Formula; Space group; Case; Method; Remark; Result
Si1−xGex (x = 0.40625)/Si1−xGex (x = 0.53125) heterojunction, strained to Si (001); -; -; ML-HSE06 + spin-orbit coupling; this method failed a lab check; CBM of Si0.46875Ge0.53125 relative to Si0.59375Ge0.40625 0.05 eV
β-Al0.25In0.25Ga1.5O3/β-(AlxGa1−x)2O3 (x = 0.625) heterojunction, strained to β-AlGaO3 (001); -; -; an ML model of a dielectric-dependent hybrid + spin-orbit coupling; this method failed a lab check; VBM of β-Al0.25In0.25Ga1.5O3 relative to β-Al1.25Ga0.75O3 0.28 eV
Ti3Mg2O8; P63mc; -; ML-r2SCAN; -; ε_s 36.0
Ti7Nb3SiPd29; P-3m1; -; ML-r2SCAN; -; G 77 GPa
NaSbSe7S; P21/c; -; ML-HSE06, on the structure from r2SCAN+rVV10; -; ε_∞ (HSE06) 7.46
KSbTe2; R-3m; (0001) slab; ML-r2SCAN+D4; -; VBM depth below vacuum 2.41 eV
InGa2As3; Cc; -; ML-r2SCAN+rVV10; -; predicted bandgap energy 0.64 eV
AuZrGe2; P4/mmm; (001) slab; ML-r2SCAN; -; surface energy σ 0.87 J m⁻²